| Compound | Functional | Remark | VBO (film − the substrate) [eV] |
|---|---|---|---|
| C(100) [Fd-3m] on KAgO(110) [I4/mmm] | ML-r2SCAN+rVV10 with HSE06 band edges | - | -0.42 |
| Immm CsO(010) on I-42d CdSnP2(101) | ML-r2SCAN+rVV10 with HSE06 band edges | - | -0.01 |
| SrCO3(100) [Pnma] on CuInSe2(110) [I-42d] | ML-r2SCAN+rVV10 with HSE06 band edges | - | -2.84 |
| LaOF(001) [P4/nmm] on RbHoO2(10-11) [R-3m], fit 4 | ML-r2SCAN+rVV10 with HSE06 band edges | 4f levels left out | -0.26 |
| BiPO4(10-10) [P3121] on BaMg2Sb2(0001) [P-3m1] | ML-r2SCAN+rVV10 with HSE06 band edges | - | -3.55 |
| Rb2PtS2(011) [Immm] on RbHoO2(0001) [R-3m] | ML-r2SCAN+rVV10 with HSE06 band edges | 4f levels left out | 0.60 |
| KI(100) [Fm-3m] on CaF2(111) [Fm-3m] | ML-r2SCAN+rVV10 with HSE06 band edges | - | 3.64 |
| AgAlSe2(103) [I-42d] on AlGaAs2(112) [P-4m2] [zincblende (110)] | ML-r2SCAN+rVV10 with HSE06 band edges | - | -0.79 |
| BaMg2As2(0001) [P-3m1] on BaTiO3(100) [P4mm] | ML-r2SCAN+rVV10 with HSE06 band edges | - | 2.90 |
| AlInP2(112) [P-4m2] [zincblende (110)] on ZnSe(110) [F-43m] | ML-r2SCAN+rVV10 with HSE06 band edges | - | 0.35 |
| TaBO4(110) [I41/amd] on Gd3BiO3(100) [C2/m] | ML-r2SCAN+rVV10 with HSE06 band edges | 4f levels left out | -5.18 |
| ZnO(10-10) [P63mc] on NaCl(100) [Fm-3m] | ML-r2SCAN+rVV10 with HSE06 band edges | - | 1.51 |
| CrBr3(0001) [R-3] on Ge(110) [Fd-3m] | ML-r2SCAN+rVV10 with HSE06 band edges | - | -2.43 |
| MgTe(10-10) [P63mc] on CuGaSe2(101) [I-42d] | ML-r2SCAN+rVV10 with HSE06 band edges | - | -0.52 |
| Ga2Se3(010) [Cc] on CuCl(100) [F-43m] | ML-r2SCAN+rVV10 with HSE06 band edges | - | -0.32 |
| Pr2O2Te(101) [I4/mmm] on RbI(110) [Fm-3m], fit 2 | ML-r2SCAN+rVV10 with HSE06 band edges | 4f levels left out | 2.07 |
| VS4(11-1) [C2/c] on AlInP2(001) [P-4m2] [zincblende (100)] | ML-r2SCAN+rVV10 with HSE06 band edges | - | -0.36 |
| LaNbO4(110) [C2/c] on Ge(100) [Fd-3m] | ML-r2SCAN+rVV10 with HSE06 band edges | - | -3.57 |
| R-3 BiI3(0001) on P-3m1 TiS2(0001) | ML-r2SCAN+rVV10 with HSE06 band edges | - | -0.62 |
| KAuO2(010) [Pmmm] on ZnS(110) [F-43m] | ML-r2SCAN+rVV10 with HSE06 band edges | - | 2.40 |
| Si(111) [Fd-3m] on MgCl2(0001) [P-3m1] | ML-r2SCAN+rVV10 with HSE06 band edges | - | 3.78 |
| NaCl(100) [Fm-3m] on Sb2Te2Se(0001) [R-3m] | ML-r2SCAN+rVV10 with HSE06 band edges | - | -2.86 |
| MgO2H2(0001) [P-3m1] on PbTe(110) [Fm-3m] | ML-r2SCAN+rVV10 with HSE06 band edges | - | -1.37 |
| Sb2S3(100) [Pnma] on Al2O3(0001) [R-3c] | ML-r2SCAN+rVV10 with HSE06 band edges | - | 1.42 |